Estimates for ideal, clean interfaces

{"compound": "hexagonal Zr5Si3(0001)/TaN(11-20) [P-6m2] interface", "method": "ML-predicted r2SCAN+rVV10", "work of separation per unit area [J/m2]": 3.98}
{"compound": "cubic SrZrO3(100)/γ-Li3PO4(101) interface", "method": "ML-predicted r2SCAN+rVV10", "work of separation per unit area [J/m2]": 1.29}